Crystal, Space group, Case, Method, Remark, Result
Na4CePuPaS7, Cm, vacant sodium site, ML-DD-RSH-CAM, further charges may be stable, (-1/0) level relative to the valence band maximum 0.76 eV
amorphous Si76Al13Y11 oxide, -, -, ML-r2SCAN, a learned potential made the glass, form. energy -3.02 eV per atom
ScZr2SiP2S12Cl, P-1, -, ML-r²SCAN+rVV10, -, G-modulus 11.1 GPa
Be2Al2ZnSb2Te3, C2, -, ML-r²SCAN+rVV10, -, G-modulus 32.6 GPa
1L HfSe2 on an Ir(110) electrode, -, -, ML-r²SCAN+rVV10, -, unrelaxed work of separation W_sep 1.63 J/m2
ZrSn2PO2, P2_1, -, ML-r²SCAN+rVV10, -, bulk modulus 56 GPa
CdZnTe2As4, I-4, In on Zn's site, ML-r²SCAN with HSE06 band edges, further charges may be stable, (0/+1) level relative to the valence band maximum 1.04 eV
TiSi2I8F4, P2_12_12, -, ML-r2SCAN, -, clamped-ion dielectric permittivity ε(∞) 3.54